Surrogate-model predictions (not simulated directly):

orthorhombic IrRuAu (No. 64); ML-DFT-r2SCAN; plasma frequency: 5.40 eV
rhombohedral DyBi3O6 (No. 148); ML-rev-vdW-DF2; formation energy: -1.85 eV per atom
Co in Mo at 600 K; ML-DFT-r2SCAN; free energy of segregation to grain boundaries: -1.05 eV
a-La37.8Al5.6O39.6N17; ML-DFT-r2SCAN (remark: a learned potential made the glass); static dielectric constant: 27.2
amorphous MgO0.61N0.26 on GaN; ML-r2SCAN with hybrid band edges (remark: a learned potential made the glass; this method failed a lab check); electron barrier: -0.05 eV
orthorhombic Ba2SnO3 (No. 62); ML-DFT-r2SCAN; mean electron effective mass: 0.85 electron masses
cubic GeSi (No. 216), Bi_Ge, under the most favorable growth conditions for the defect; ML-r2SCAN with HSE06 band edges (remark: further charges may be stable); formation energy with Fermi level in mid gap: 1.71 eV
orthorhombic CaZn2Te3O10 (No. 64), Sb_Te; ML-r2SCAN with HSE06 band edges (remark: further charges may be stable); transition level above valence band (+1/0): 1.23 eV
monoclinic CaVO2 (No. 12); ML-r2SCAN+U and HSE06; static dielectric constant: 10.2
Ga(010)/BN(110) (zinc blende type) interface; ML-r2SCAN+rVV10 (remark: this method failed a lab check); work of separation: 0.84 J/m²
orthorhombic Pb3Zr2O7 (No. 36), (010) surface plane; ML-r2SCAN+rVV10; ionization potential: 5.32 eV
amorphous LaCaO3 on GaN; ML-r2SCAN with hybrid band edges (remark: a learned potential made the glass; this method failed a lab check); electron barrier: 1.59 eV
P4/nmm ThOTe(001) covered by Fm-3m Pt(110); ML-r2SCAN+rVV10 with HSE06 band edges (remark: this method failed a lab check); electron barrier: -0.03 eV
trigonal In2Mo4O9 (No. 165); ML-r2SCAN+U; bulk modulus: 189 GPa
amorphous germanium-antimony-selenium (30 at.% Ge, 45 at.% Sb and 25 at.% Se); ML-DFT-r2SCAN (remark: a learned potential made the glass); static dielectric constant: 32.7
hexagonal K2In2As3 (No. 183); ML-DFT-r2SCAN; electronic permittivity by r2SCAN: 8.8